Calculated results with some random noise added

NiSi (Pnma), diffusion of interstitial O, orthorhombic by approximate DFT (r2SCAN) → [0 1 0] migration barrier 0.71 eV
W (Im-3m), vacancy-assisted diffusion of substitutional Sn on W sites, bcc by approximate DFT (r2SCAN) → 3D migration barrier 2.37 eV
ZrO2 (P21/c), diffusion of interstitial Hf, monoclinic, q=+2 by approximate hybrid DFT (HSE06) → [1 0 0] migration barrier 2.59 eV
Au (Fm-3m), vacancy-assisted diffusion of substitutional Re on Au sites, fcc by approximate DFT (r2SCAN) → 3D migration barrier 1.51 eV
ZnTe (F-43m), diffusion of interstitial Au, zinc-blende, q=-1 by approximate hybrid DFT (HSE06) → 3D migration barrier 0.11 eV
MgO (Fm-3m), diffusion of interstitial P, rock-salt, q=+3 by approximate hybrid DFT (HSE06) → 3D migration barrier 2.3 eV
AlAs (F-43m), vacancy-assisted diffusion of substitutional Sc on Al sites, zinc-blende, q=-3 by approximate DFT (r2SCAN) → 3D migration barrier 2.15 eV
SnO (P4/nmm), Pd migration by the interstitial mechanism, tetragonal, charge 0 by approximate DFT (r2SCAN) → Em in the (0 0 1) plane 0.23 eV